Machine-learning estimates, not calculations

* F-43m AlSb(100) on Pnma AlO2H(100): ML-estimated r2SCAN+rVV10 ideal work of separation (W<sub>sep</sub>) 0.62 J m-2
* trigonal Ta<sub>2</sub>C (0001)/cubic SrF<sub>2</sub> (111) interface: ML-estimated r2SCAN+rVV10 (remark: this method failed a lab check: work of separation) ideal work of separation (W<sub>sep</sub>) 0.64 J m-2
* Pmmn Cu3Sn(001) on P4/mbm V3B2(110): ML-estimated r2SCAN+rVV10 ideal work of separation (W<sub>sep</sub>) 3.64 J m-2
* hexagonal NbN (10-10)/chalcopyrite-type CuPN<sub>2</sub> (101) interface: ML-estimated r2SCAN+rVV10 (remark: this method failed a lab check: work of separation) ideal work of separation (W<sub>sep</sub>) 1.69 J m-2
* Fd-3m SrPd2(111) on Pm-3m CuAu3(111): ML-estimated r2SCAN+rVV10 ideal work of separation (W<sub>sep</sub>) 2.17 J m-2
* F-43m InSb(100) on Pn-3m SiC2N4(100): ML-estimated r2SCAN+rVV10 ideal work of separation (W<sub>sep</sub>) 1.5 J m-2
* R-3 CaMgC2O6(10-14) on Fm-3m Li3Sb(111): ML-estimated r2SCAN+rVV10 ideal work of separation (W<sub>sep</sub>) 0.85 J m-2
* orthorhombic Ag<sub>3</sub>Sn (001)/tetragonal LuVO<sub>4</sub> (100) interface: ML-estimated r2SCAN+rVV10 (remark: this method failed a lab check: work of separation) ideal work of separation (W<sub>sep</sub>) 0.56 J m-2
* interface between Be (0001) and rock salt-structured KCl (110): ML-estimated r2SCAN+rVV10 (remark: this method failed a lab check: a work of adhesion's change between two substrates) separation work 0.37 J m-2
* P6/mmm YGa2(0001) on Fd-3m HfMo2(100): ML-estimated r2SCAN+rVV10 ideal work of separation (W<sub>sep</sub>) 3.58 J m-2
* R-3c RhF3(01-12) on C2/c Ta2O5(100): ML-estimated r2SCAN+rVV10 ideal work of separation (W<sub>sep</sub>) 1.47 J m-2
* hexagonal MgTe (10-10)/hexagonal CdSe (11-20) interface: ML-estimated r2SCAN+rVV10 ideal work of separation (W<sub>sep</sub>) 0.43 J m-2
* columbite MgNb<sub>2</sub>O<sub>6</sub> (010)/trigonal SiO<sub>2</sub> (10-11) interface: ML-estimated r2SCAN+rVV10 ideal work of separation (W<sub>sep</sub>) 2.41 J m-2
* cubic ScPtSb (100)/cubic CdTe (100) interface: ML-estimated r2SCAN+rVV10 ideal work of separation (W<sub>sep</sub>) 1.39 J m-2
* R-3m Sr2NI(0001) on Fd-3m Lu2Ti2O7(110): ML-estimated r2SCAN+rVV10 ideal work of separation (W<sub>sep</sub>) 0.2 J m-2
* L10 NbIr (101)/monoclinic Nb<sub>6</sub>C<sub>5</sub> (11-1) interface: ML-estimated r2SCAN+rVV10 ideal work of separation (W<sub>sep</sub>) 3.65 J m-2